# Surrogate-model predictions for real and hypothetical materials

When K2BaO2 in R-3m is calculated with ML-DFT (r2SCAN), the mh* is 4.2 m_e.